Neural-network predictions for materials that may not exist (not calculations):

With ML-r2SCAN with hybrid band edges, we obtain for a Sr0.8Hf0.2O1.2 gate dielectric on 1L-WSe2 (remark: a learned potential made the glass; this method failed a lab check) a ΔEc (insulator relative to the semiconductor) of 2.76 eV. Calculations on a Si0.6Ba0.4O1.6 gate dielectric on InP with ML-r2SCAN with hybrid band edges (remark: a learned potential made the glass; this method failed a lab check) yield a ΔEc (insulator relative to the semiconductor) of 3.18 eV. With ML-r2SCAN with hybrid band edges, we obtain for a Si0.9Dy0.1O0.43N1.01 gate dielectric on GaN (remark: a learned potential made the glass; this method failed a lab check; 4f levels left out) a ΔEc (insulator relative to the semiconductor) of 2.39 eV. Calculations on a B0.6Ta0.4O1.9 gate dielectric on GaAs with ML-r2SCAN with hybrid band edges (remark: a learned potential made the glass; this method failed a lab check) yield a ΔEc (insulator relative to the semiconductor) of 1.57 eV. Calculations on a P0.5Ge0.5O1.45Br0.36 gate dielectric on GaN with ML-r2SCAN with hybrid band edges (remark: a learned potential made the glass; this method failed a lab check) yield a ΔEc (insulator relative to the semiconductor) of 2.73 eV. With ML-r2SCAN with hybrid band edges, we obtain for amorphous Ta0.7Ge0.3O2.35 on 4H-SiC (remark: a learned potential made the glass; this method failed a lab check) a ΔEc (insulator relative to the semiconductor) of 0.60 eV. Calculations on an Al0.5Be0.5O0.76N0.33 gate dielectric on GaN with ML-r2SCAN with hybrid band edges (remark: a learned potential made the glass; this method failed a lab check) yield a ΔEc (insulator relative to the semiconductor) of 2.30 eV. With ML-r2SCAN with hybrid band edges, we obtain for a Nb0.7Y0.3O2.2 gate dielectric on 4H-SiC (remark: a learned potential made the glass; this method failed a lab check) a ΔEc (insulator relative to the semiconductor) of -0.26 eV.